Estimated by a model fitted to DFT

L12 ScRh<sub>3</sub>(110)/CsCl-type TmTl(110)
functional: ML-estimated r²SCAN+rVV10
work of separation: 4.01 J/m²

hexagonal LaZn<sub>5</sub>(10-10)/tetragonal PbClF(001)
functional: ML-estimated r²SCAN+rVV10
remark: this method failed a lab check: work of separation
work of separation: 0.68 J/m²

Ti(0001)–Ti-terminated orthorhombic perovskite-structured CaTiO<sub>3</sub>(010) interface
functional: ML-estimated r²SCAN+rVV10
remark: this method failed a lab check: a work of adhesion's change between two substrates
work of separation: 3.13 J/m²

P-6m2 ZrTe(10-10) on R-3m RbLaO2(0001)
functional: ML-estimated r²SCAN+rVV10
remark: this method failed a lab check: work of separation
work of separation: 0.32 J/m²